Neural-network predictions for possibly hypothetical materials (not simulated directly).

Q: What does ML-r2SCAN give for LaCuSn7Ge (Immm)?
A: The formation energy per atom is -0.13 eV atom⁻¹.